Compound  Space group  Functional  Estimated band gap [eV]
Mg15Hf16WN32  Pmm2  ML-r²SCAN  0.19
VPt2  Cmcm  ML-r²SCAN  0.00